# Properties predicted by machine learning for materials that may not exist

| crystal | symmetry | method | rigidity modulus [GPa] |
|---|---|---|---|
| Sr3SnTe4 | R-3m | ML-r²SCAN+rVV10 | 23 |
| K2Fe2Ge | C2/c | ML-r2SCAN | 12 |
| Mg2NiNaGe2 | P4mm | ML-r2SCAN | 28 |
| Na3Ca2Cl7 | Cmc21 | ML-r2SCAN | 12 |
| Co2O2(TeO3) | C2/c | ML-r²SCAN+rVV10 | 53 |
| AgAu2AlTe4 | R-3m | ML-r²SCAN+rVV10 | 14 |
| Li5SnP3 | C2/c | ML-r2SCAN | 30 |
| Zr4Ti2Al9NiAg2 | C2 | ML-r2SCAN | 78 |
| SrLa2As2P4 | F-43m | ML-PBEsol | 24 |
| YbZnHgAsBr3 | P1 | ML-r²SCAN+D4 | 8 |
| Zr11Mn6Sn2As2N12 | P4bm | ML-r2SCAN | 84 |
| Ca3Ni4GeV16O48 | C2 | ML-r2SCAN | 35 |
| CrNi6Sn | P4/mmm | ML-r2SCAN | 89 |
| SrAsS3 | P1 | ML-r²SCAN+rVV10 | 12 |
| C5H10N2O | Cc | ML-r2SCAN | 6 |
| Sr2NpCr3S3O18 | Pnma | ML-r²SCAN+U | 51 |